Surrogate-model predictions

Hf0.5Zr0.5O2 in hafnia's polar orthorhombic form, with Hf and Zr in alternate (001) planes, P-on-O substitution as a nearest neighbour of Si substituting for Zr; ML-HSE06; equilibrium binding energy at the conduction band's bottom 0.3 eV
A-La2O3, Re on La's site next to Sr on La's site; ML-predicted HSE06; pair binding energy at total charge -1 0.16 eV
cubic CaF2, As_F-Y_Ca complex; ML-estimated HSE06; binding energy (positive if they attract) (As_F(0) + Y_Ca(+1) → As_F–Y_Ca(+1)) 0.45 eV
silicon, complex of Te on the Si site and an extra, interstitial Cu atom; ML-HSE06; energy gain upon Te_Si(+1) + Cu_i(+1) → Te_Si–Cu_i(+2) -0.11 eV